Machine-learning estimates, not calculations

{"formula": "hexagonal La2O3", "sg": "P-3m1", "case": "Sb_La-O_i complex", "xc": "ML-HSE06", "remark": "shallow levels aren't counted", "transition level for +3/+2 relative to the VBM [eV]": 0.51}
{"formula": "AlAs", "sg": "F-43m", "case": "substitutional C on the As sublattice diffusing with a As vacancy, q = -2, zinc-blende", "xc": "ML-r2SCAN", "migration barrier [eV]": 2.59}